Estimated by a model fitted to DFT

Ru(0001) [P63/mmc] grown on LaGaO3(110) [Pnma] by ML-predicted r2SCAN+rVV10 (remark: this method failed a lab check: work of separation) => ideal work of separation 1.4 J/m²
BeO(0001)A [P63mc] grown on Te2O5(001) [P21] by ML-predicted r2SCAN+rVV10 => ideal work of separation 2 J/m²
P63/mmc V2AlC(0001) on R-3c Ga2O3(0001) by ML-predicted r2SCAN+rVV10 (remark: this method failed a lab check: work of separation) => ideal work of separation 3.41 J/m²
Li(110) [Im-3m] grown on CoSn2(110) [I4/mcm] by ML-predicted r2SCAN+rVV10 => ideal work of separation 1.82 J/m²
Fm-3m SrF2(110) on Pm-3m CsPbCl3(100) by ML-predicted r2SCAN+rVV10 => ideal work of separation 0.55 J/m²
P63/mmc Ru(10-11) on P42/mnm TiO2(100) by ML-predicted r2SCAN+rVV10 (remark: this method failed a lab check: work of separation) => ideal work of separation 1.46 J/m²
NbIr3(100) [Pm-3m] grown on Cu3VSe4(100) [P-43m] by ML-predicted r2SCAN+rVV10 (remark: this method failed a lab check: work of separation) => ideal work of separation 2.02 J/m²
Ni2In3(10-10) [P-3m1] grown on Ti3SiC2(0001) [P63/mmc] by ML-predicted r2SCAN+rVV10 => ideal work of separation 3.8 J/m²
AgScSe2(0001) [P-3m1] grown on InSe(0001) [P-6m2] by ML-predicted r2SCAN+rVV10 => ideal work of separation 0.56 J/m²
TaMoN(001) [P4/nmm] grown on ZnS(110) [F-43m] by ML-predicted r2SCAN+rVV10 (remark: this method failed a lab check: work of separation) => ideal work of separation 0.71 J/m²
PdSe(100) [P42/mbc] grown on Rb2PtCl6(111) [Fm-3m] by ML-predicted r2SCAN+rVV10 => ideal work of separation 0.37 J/m²
HfTe3(001) [P21/m] grown on V(100) [Im-3m] by ML-predicted r2SCAN+rVV10 => ideal work of separation 2.06 J/m²